Properties predicted by machine learning for real and hypothetical materials (not first-principles results):

When LaBiSnS5 in P21/m is calculated with ML-r2SCAN+rVV10 (remark: without LO-TO splitting), the maximum zone-center phonon frequency (no LO-TO splitting) is 342 cm⁻¹.
We ran ML-HSE06 on a Be-site vacancy in Ti7Be7Se22S7 in P2_1/c (remark: further charges may be stable) and found that its trap level Et − Ev (0/1-) is 0.57 eV.
When In4SnRuO10 in P2/c is calculated with ML-r2SCAN, the compression modulus is 180 GPa.
We ran ML-r2SCAN and r2SCAN+rVV10 on NaInCl2 in R-3m and found that its εs is 23.4.
We ran ML-HSE06 + spin-orbit coupling on a GaAs1−xSbx (x = 0.0625)/Ge heterostructure, coherently strained to (001)-oriented In0.375Ga0.625As (remark: this method failed a lab check) and found that its valence band lineup (first layer measured from the second layer) is -0.45 eV.
When SrCa3Ga4Ni16 in P4/mmm is calculated with ML-r2SCAN, the modulus of elasticity in shear is 55 GPa.
When In7AsP6 in Cmc21 is calculated with ML-r2SCAN+rVV10, the hole mass is 0.60 m0.
We ran ML-r2SCAN with hybrid band edges on an a-Be0.7B0.3O1.85/GaN stack (remark: a learned potential made the glass; this method failed a lab check) and found that its conduction band offset (CBO, the insulator relative to the semiconductor) is 3.82 eV.